Machine-learning estimates, not calculations

compound	space group	system	functional	remark	result
Al1 N1	-	Te-for-N substitution adjacent to Co in an interstitial position	ML-hybrid DFT (HSE06)	shallow levels aren't counted	(3+/2+) CTL below the CBM 4.54 eV
Ge	-	In on a lattice site adjacent to C in an interstitial position	estimated hybrid DFT (HSE06)	-	pair binding energy (energy released on pairing) for In_Ge′ + C_i• ⇌ (In_Ge–C_i)× 0.76 eV
cubic BAs	F-43m	Sn-for-B substitution adjacent to Cl in an interstitial position	ML-predicted hybrid DFT (HSE06)	-	pair binding energy (energy released on pairing) for neutral pair from neutral constituents 1.41 eV
monoclinic ZrO2	-	Ga-for-O substitution adjacent to a Ga-for-Zr substitution	ML-hybrid DFT (HSE06)	shallow levels aren't counted	(2-/3-) CTL above the VBM 4.46 eV
monoclinic Ga2O3	-	Be-for-Ga substitution adjacent to Ni in an interstitial position	surrogate hybrid DFT (HSE06)	-	pair binding energy (energy released on pairing) for Be_Ga× + Ni_i•• ⇌ (Be_Ga–Ni_i)•• 0.76 eV
2H-MoS2	P63/mmc	Ti on Mo's site next to Y on Mo's site	ML-estimated hybrid DFT (HSE06)	-	pair binding energy (energy released on pairing) for Ti_Mo× + Y_Mo′ ⇌ (Ti_Mo–Y_Mo)′ 0.39 eV
O3 Sc2	Ia-3	interstitial Se (Se_i) diffusion, bixbyite, 2+ charge state	surrogate DFT (r2SCAN)	-	migration barrier 1.68 eV
diamond cubic Si	Fd-3m	interstitial Li next to interstitial Li	ML-estimated hybrid DFT (HSE06)	shallow levels aren't counted	(2+/0) CTL below the CBM 0.18 eV
bixbyite Y2O3	-	Al-for-Y substitution adjacent to a B-for-Y substitution	ML-hybrid DFT (HSE06)	shallow levels aren't counted	(0/2-) CTL below the CBM 0.51 eV
alpha-Al2O3	-	Hf-for-Al substitution adjacent to a W-for-Al substitution	estimated hybrid DFT (HSE06)	-	pair binding energy (energy released on pairing) for Hf_Al• + W_Al••• ⇌ (Hf_Al–W_Al)•••• -1.25 eV
beta-Si3N4	P63/m	S on N's site next to Zr on Si's site	estimated hybrid DFT (HSE06)	shallow levels aren't counted	(+/0) CTL above the VBM 3.39 eV
HfO2	P21/c	N migration by the interstitial mechanism, monoclinic, charge +3	ML-DFT (r2SCAN)	-	migration barrier 1.86 eV
MgO	Fm-3m	Ba on Mg's site next to interstitial Co	surrogate hybrid DFT (HSE06)	shallow levels aren't counted	(+/0) CTL above the VBM 5.32 eV
N2 O1 Si2	Cmc2_1	C-for-O substitution adjacent to a Zr-for-Si substitution	surrogate hybrid DFT (HSE06)	shallow levels aren't counted	(3+/2+) CTL above the VBM 0.13 eV
zinc-blende InP	F-43m	N on P's site next to Re on In's site	ML-predicted hybrid DFT (HSE06)	shallow levels aren't counted	(2+/+) CTL above the VBM 0.48 eV
h-BN	-	Ge-for-B substitution adjacent to a Si-for-B substitution	ML-hybrid DFT (HSE06)	-	pair binding energy (energy released on pairing) for Ge_B• + Si_B• ⇌ (Ge_B–Si_B)•• -0.81 eV